Surrogate-model predictions

surrogate HSE06 predicts that the Be_Si-H_i complex in 3C-SiC has a reaction energy gain for Be_Si(-1) + H_i(+1) → Be_Si–H_i(0) of 2.07 eV.
ML-HSE06 predicts that the O vacancy paired with the O vacancy in monoclinic ZrO2 has a binding energy (positive if they attract) (Fermi level at the host's own trapped hole's level) of -0.45 eV.